Estimates from a network trained on simulations for materials that may not exist (not first-principles results).

Ba₄ZrO₆ in #167, N atom occupying an O lattice site
functional: ML-HSE06
remark: further charges may be stable
(0/-) thermodynamic transition level above the valence band edge: 1.97 eV

Gd₂Mn₂GaPd₁₅ in #221
functional: ML-PBEsol + SOC
bulk resistivity at room temperature: 27.1 μΩ·cm

Be₃₅PdO₃₆ in #8
functional: ML-r2SCANh
enthalpy of formation: -2.88 eV/atom

non-crystalline strontium germanium oxide (Sr₀.₆₈Ge₀.₃₂O₁.₃₂)
functional: an ML model of a learned potential
mass density ρm: 4.28 g cm⁻³

NaLiMn2F6 in R3
functional: ML-r2SCAN+U
estimated bandgap energy: 3.96 eV

Th₁₀Ga₅Si₉As₆ in #115
functional: ML-r²SCAN
bulk resistivity at room temperature: 37.5 μΩ·cm

H₂SiCO in #2
functional: ML-r²SCAN
average lattice thermal conductivity κL at room temperature without isotope scattering (Boltzmann transport equation, r2SCAN): 7.7 W/m-K

Mo₆CuTe₆ bilayer
functional: ML-r2SCAN+rVV10
remark: this method failed a lab check
separation work: 0.348 J/m^2

MoSi2O7 in P4bm, (111) surface
functional: ML-BEEF-vdW, on RPBE's structures
BEEF-vdW adsorption energy of OOH: 3.67 eV

Ga7AlP8 in F-43m, Cu on Ga's site
functional: an ML model of the study of a defect (r2SCAN, against HSE06's band edges, with one trapped carrier's self-interaction removed)
remark: further charges may be stable
E_f(defect) at EF = (EV + EC)/2 for the most favorable chemical potentials: 0.90 eV

Mg₂Au₃Zn₂ in #65
functional: ML-r²SCAN
estimated bandgap energy: 0.00 eV

F-43m GaP(110) on Fddd Ag2SeO4(001)
functional: ML-r2SCAN+rVV10 with HSE06 band edges
Ev(GaP) - Ev(Ag₂SeO₄): 1.28 eV

KVMoO₆ in #160
functional: ML-r²SCAN
high-frequency dielectric constant: 4.70

AgIn₂PS₂ in #119
functional: ML-HSE06
high-frequency dielectric constant: 6.91

Sc₂Pt(121) in #62
functional: ML-r²SCAN
WF: 3.54 eV

Sr₅Ga₅Bi(101̄2) in #187
functional: ML-r2SCAN+rVV10
WF: 2.72 eV